Surrogate-model predictions

* F-43m ScPdSb(110) on P-4m2 CdZnTe2(112) [zincblende (110)]: surrogate r2SCAN+rVV10 W_sep 1.53 J/m2
* P4/mmm MnGa(001) on F-43m GaSb(111)A: surrogate r2SCAN+rVV10 (remark: this method failed a lab check: work of separation) W_sep 2.28 J/m2
* bcc Na (110) on hexagonal Mo2GaC (10-12): surrogate r2SCAN+rVV10 W_sep 1.38 J/m2
* bcc V (110) on tetragonal Ir3Si (110): surrogate r2SCAN+rVV10 W_sep 6.59 J/m2
* Pm-3n Mo3Ge(111) on P21/m V2O5(001): surrogate r2SCAN+rVV10 (remark: this method failed a lab check: work of separation) W_sep 3.03 J/m2
* cubic Yb (100) on orthorhombic LaCrO3 (001): surrogate r2SCAN+rVV10 (remark: this method failed a lab check: work of separation) W_sep 1.97 J/m2
* δ-NbN (100) on tetragonal Ni3P (100): surrogate r2SCAN+rVV10 W_sep 3.01 J/m2
* P63/mmc AuSn(0001) on I4/mcm Fe2B(001): surrogate r2SCAN+rVV10 W_sep 2.85 J/m2
* Ta (110) deposited on SrO-terminated SrTiO3 (001) (cubic perovskite structure): surrogate r2SCAN+rVV10 (remark: this method failed a lab check: a work of adhesion's change between two substrates) W_sep 1.63 J/m2
* tetragonal CuAl2 (101) on cubic Ag2O (100): surrogate r2SCAN+rVV10 (remark: this method failed a lab check: work of separation) W_sep 3.33 J/m2
* hexagonal CuAlO2 (11-20) on wurtzite-derived Zn2PN3 (100): surrogate r2SCAN+rVV10 W_sep 1.65 J/m2
* orthorhombic Cu2SnTe3 (010) on cubic FeNi3 (111): surrogate r2SCAN+rVV10 W_sep 1.82 J/m2
* Al (111) deposited on NiSi (111) (MnP structure): surrogate r2SCAN+rVV10 (remark: this method has passed no lab check, and failed one on pairs that react) W_sep 2.67 J/m2
* cubic YH2 (110) on cubic BaZrO3 (110): surrogate r2SCAN+rVV10 (remark: this method failed a lab check: work of separation) W_sep 1.36 J/m2
* trigonal HfTe2 (0001) on cubic LuRh2 (111): surrogate r2SCAN+rVV10 W_sep 1.48 J/m2
* tetragonal MoO2 (100) on rock-salt KI (110): surrogate r2SCAN+rVV10 (remark: this method failed a lab check: work of separation) W_sep 0.43 J/m2